{"formula": "Sn4AsSe3", "sg": "Pm-3m", "xc": "ML-r2SCAN+rVV10", "mass density [g cm⁻³]": 6.27}
{"formula": "Hf7ZrO16", "sg": "P1", "case": "point defect Cu_i", "xc": "ML-r2SCAN, against HSE06's band edges", "energy separation between the deepest defect level and the nearest band edge [eV]": 2.36}